These calculated values have been blurred a little, so none is exact.

We report the approximate HSE06 (VASP, unrelaxed, k points: 2) ΔSBH for electrons for As for Si in plane 1 (site 2, with 2 Mo and 3 Si as neighbours) at a contact of amorphous Mo0.33Si0.67 on Si, sample 1 as about -0.05 eV.
Applied to S_Ge at the a-Ti<sub>0.50</sub>(Si,Ge)0.50/Si<sub>0.5</sub>Ge<sub>0.5</sub> interface (layer 1, site 3, neighbors: 1 Ti + 2 Ge + 1 Si, sample 19), approximate r²SCAN (VASP, relaxed) gives the ΔSBH for electrons as -0.35 eV.
The ΔSBH for electrons obtained with approximate r²SCAN (Ansatz, unrelaxed) for the phosphorus dopant replacing silicon at site 2 of atomic plane 4 (coordinated by 4 Si) at the interface between silicon and amorphous Co<sub>0.50</sub>Si<sub>0.50</sub>, sample 1 is -0.57 eV.
Modelling Se for Si in plane 3 (site 4, with 4 Si as neighbours) at a contact of amorphous Ti0.50Si0.50 on Si, sample 14 with approximate r²SCAN (VASP, relaxed), one finds that the ΔSBH for electrons is -0.17 eV.
The approximate HSE06 + SOC (Ansatz) functional places the ΔSBH for electrons for Al for Si in plane 2 (site 3, with 4 Si as neighbours) at a contact of amorphous Ni0.50Si0.50 on Si, sample 4 at 0.32 eV.
Q: What is the approximate r²SCAN (VASP, relaxed, k points: 4) ΔSBH for electrons for the Ga_Si defect coordinated to 3 Co and 4 Si at site 2 in plane 1 of Si/a-Co<sub>0.50</sub>Si<sub>0.50</sub> junction sample 1? A: about 0.17 eV.
Within the approximate r²SCAN (VASP, relaxed) approximation, the ΔSBH for electrons for B_Si at film site 10 (coordinated by 6 Ti and 3 Si) of the a-Ti<sub>0.33</sub>(Si,Ge)0.67/Si<sub>0.5</sub>Ge<sub>0.5</sub> contact (sample 2) takes the value 0.0 eV.
Checked the approximate r²SCAN (VASP, relaxed, spin orbit: False) ΔSBH for electrons for the indium dopant replacing silicon at site 1 of atomic plane 4 (coordinated by 4 Si) at the interface between silicon and amorphous Mo<sub>0.33</sub>Si<sub>0.67</sub>, sample 4 and got 0.40 eV.
For reference, the approximate HSE06 + SOC ΔSBH for electrons for the boron dopant replacing silicon at site 1 of atomic plane 5 (coordinated by 4 Si) at the interface between silicon and amorphous Ti<sub>0.50</sub>Si<sub>0.50</sub>, sample 3 is about 0.95 eV.
We consider the In dopant occupying Si site 1 in the amorphous Ti<sub>0.50</sub>Si<sub>0.50</sub> contact film on Si (wide sample 5, neighboring atoms: 3 Ti and 3 Si), for which the approximate r²SCAN (VASP, unrelaxed, spin orbit: False) ΔSBH for electrons is about 0.01 eV.
Going by approximate r²SCAN (Ansatz, on VASP's structure, spin orbit: False), the ΔSBH for electrons for the antimony dopant replacing silicon at site 1 of atomic plane 4 (coordinated by 4 Si) at the interface between silicon and amorphous Mo<sub>0.33</sub>Si<sub>0.67</sub>, sample 2 should be about -0.77 eV.
Within the approximate HSE06 + SOC approximation, the ΔSBH for electrons for Ga for Si in the film (site 13, with 4 Ti, 2 Ge and 1 Si as neighbours) at a contact of amorphous Ti0.33(Si,Ge)0.67 on Si0.5Ge0.5, sample 4 takes the value 0.13 eV.
Note on substitutional Sb on the Ge site coordinated by 1 Ti and 4 Ge (site 1) in an amorphous Ti<sub>0.33</sub>(Si,Ge)0.67 contact layer on Si<sub>0.5</sub>Ge<sub>0.5</sub> (sample 2): ΔSBH for electrons with approximate HSE06 + SOC is -0.25 eV.
According to approximate HSE06 (Ansatz, unrelaxed, k points: 2, spin: True), the ΔSBH for electrons for the Ga_Si defect coordinated to 2 Co and 3 Si at site 4 in plane 2 of Si/a-Co<sub>0.50</sub>Si<sub>0.50</sub> junction sample 1 equals -0.01 eV.
Note on the Sb-for-Si substitution in layer 3 of a-Ti<sub>0.50</sub>(Si,Ge)0.50/Si<sub>0.5</sub>Ge<sub>0.5</sub> interface sample 1 (site 1, NN: 2 Ge + 2 Si): ΔSBH for electrons with approximate r²SCAN (VASP, relaxed, spin orbit: False) is about -0.3 eV.
Checked the approximate r²SCAN (VASP, relaxed, k points: 4) ΔSBH for electrons for the Ga-on-Ge defect in atomic layer 5 (site 3, next to 1 Ge and 3 Si atoms) of the Si<sub>0.5</sub>Ge<sub>0.5</sub>/amorphous Ti<sub>0.50</sub>(Si,Ge)0.50 junction, sample 13 and got 0.57 eV.
[approximate r²SCAN (VASP, relaxed)] The ΔSBH for electrons for Ga substituting for Si on the film side of the interface between Si and amorphous Ti<sub>0.50</sub>Si<sub>0.50</sub> (sample 3, site 1, coordinated by 4 Ti and 3 Si) is 0.06 eV.
According to approximate r²SCAN (Ansatz, unrelaxed), the ΔSBH for electrons for B for Si in plane 3 (site 1, with 4 Si as neighbours) at a contact of amorphous Ti0.50Si0.50 on Si, sample 26 equals 0.2 eV.
